These calculated values have been blurred a little, so none is exact

Crystal  System  Functional  Result
zinc-blende ZnS  Al atom occupying a Zn site beside Ag in place of one Zn atom  approximate HSE06  transition level above valence band (+1/0) 0.63 eV
In0.5Ga0.5As, with In and Ga in alternate (001) planes (the real alloy is mostly random)  S_As substitutional defect paired with a vacancy left by a missing In atom at nearest-neighbour distance  approximate HSE06  energy of the 0/-1 transition above the valence band top 0.44 eV
bulk 2H-WSe2  Ta on W's site next to a vacancy of W  approximate HSE06  location of ε(0/-1) above the valence band edge 0.38 eV
diamond cubic Si  interstitial Cu  approximate HSE06  ε(+1/0) − E_V 0.91 eV